trigonal Mo2InN3 (space group P-3m1), neutral point defect Vac_N, in the nitrogen-rich limit / ML-r2SCAN / ΔE_f 1.04 eV
amorphous Hf80Sc11Si9 oxide / ML-r2SCAN+rVV10 (remark: a learned potential made the glass) / modulus of elasticity 142 GPa
β-AlGaO3/β-Al0.75Ga1.25O3 on β-Al1.25In0.5Ga0.25O3(001) / an ML model of a dielectric-dependent hybrid+SOC (remark: this method failed a lab check) / valence band offset E_v(β-AlGaO3) − E_v(β-Al0.75Ga1.25O3) -0.06 eV
SrAgPbF7 (space group P2/c) / ML-r2SCAN+rVV10 / effective hole mass 13.3 m_e
orthorhombic MoWO6 (space group Amm2) / ML-r2SCAN / clamped-ion dielectric permittivity ε(∞) 5.27
a-Ca-Si-Na-Zr-O (cation ratio Ca:Si:Na:Zr = 53:28:10:9) / ML-r2SCAN+rVV10 (remark: a learned potential made the glass) / modulus of elasticity 74 GPa
rhombohedral IrMn3Hf2 (space group R-3m) / ML-r2SCAN / predicted band gap E_g 0.00 eV
orthorhombic Cu6Te2Se3 (space group Imm2) / ML-LDA / predicted band gap E_g 0.00 eV
junction between Ge0.90625Si0.09375 and Ge0.03125Si0.96875, pseudomorphic on Si0.75Ge0.25(001) / ML-HSE06+SOC (remark: this method failed a lab check) / conduction band offset E_c(Si0.96875Ge0.03125) − E_c(Si0.09375Ge0.90625) -0.48 eV
V4CuAs6 (space group Cmcm), neutral V vacancy, V-rich / ML-r2SCAN / ΔE_f 2.01 eV
TiGe2 on 4H-SiC(0001) / ML-r2SCAN / interface energy 1.65 J m-2
PtSb in contact with ZnSe(110) / ML-r2SCAN with HSE06 band edges (remark: this method failed a lab check) / electron injection barrier 1.24 eV
tetragonal MoSr2O4S (space group P4/mbm) / ML-r2SCAN / predicted band gap E_g 1.42 eV
La4RhCu (space group P3m1) / ML-r2SCAN / shear modulus 11.0 GPa
ZnS (space group P63mc), S on Zn's site / ML-r2SCAN+rVV10 with HSE06 band edges (remark: further charges may be stable) / ε(0/+1) − E_v 0.67 eV
amorphous arsenic-antimony-selenium-sulfur (41 at.% As, 10 at.% Sb, 11 at.% Se and 38 at.% S) / ML-r2SCAN (remark: a learned potential made the glass) / static dielectric constant 12.7